Properties predicted by machine learning for materials that may not exist (not first-principles results).

ML-r2SCAN meta-GGA run on AuGa2 on AlN(000-1) finished: specific interface energy γi = 1.63 J/m^2
ML-r²SCAN+rVV10 run on R-3c Ga2O3(0001) on P63/mmc K3P(0001) (remark: this method failed a lab check) finished: interfacial work of separation = 1.46 J/m^2
ML-HSE06 hybrid DFT run on kotoite-type manganese orthoborate(001) surface, from the bulk band edges finished: ionization energy = 5.52 eV
ML-HSE06 hybrid DFT run on amorphous Al48Mg39Sb8Ti5 oxide (remark: a learned potential made the glass) finished: predicted electronic gap counting tail states = 4.58 eV
ML-r2SCAN meta-GGA run on orthorhombic Mn4Al6O12(O2) [Fmm2], (101) surface finished: surface energy per unit area = 1.40 J/m^2
ML-r²SCAN+rVV10 run on Fm-3m KF(100) on R-3 In6WO12(11-20) (remark: this method failed a lab check) finished: interfacial work of separation = 0.72 J/m^2
ML-r2SCAN meta-GGA run on cubic CaAgSb [F-43m] finished: predicted VBM–CBM gap = 0.45 eV
ML-HSE06 + spin-orbit coupling run on interface of CdSe with Zn0.25Mg0.75Se0.0625Te0.9375, (110) orientation, at the in-plane lattice constant of CdTe (remark: this method failed a lab check) finished: Ec(second layer) - Ec(first layer) = 1.49 eV
ML-r²SCAN+rVV10 run on HZO glass (Zr:Hf = 92:8) (remark: a learned potential made the glass) finished: density = 5.85 g/cm^3
ML-r²SCAN+rVV10 with HSE06 band edges run on cubic Rb2PtCl6(110) grown on monoclinic Ga2O3(100) finished: Ev(film) - Ev(substrate) = -0.04 eV
ML-r2SCAN meta-GGA run on K2Ba3In2Te5S2 [P-1] finished: optical dielectric constant = 5.28
ML-r²SCAN+rVV10 run on Nb15.2Zr11.7La4.7O68.4 glass (remark: a learned potential made the glass) finished: density = 5.20 g/cm^3
ML-r2SCAN meta-GGA run on orthorhombic CuF2·2H2O [Pna21] finished: enthalpy of formation = -1.32 eV/atom
ML-r²SCAN with HSE06's shift run on amorphous Ta41Si42Zr17 oxynitride with 20% N (remark: a learned potential made the glass; this method failed a lab check) finished: predicted Tauc band gap = 3.92 eV
ML-PBEsol+U run on triclinic MgMnGeO4 [P-1] (remark: without LO-TO splitting) finished: highest phonon wavenumber at q = 0 (without LO–TO splitting) = 773 1/cm
ML-r²SCAN+rVV10 with HSE06 band edges run on tetragonal Nb21S8(100) on cubic SiGe(110) (remark: this method failed a lab check) finished: electron barrier height = 0.74 eV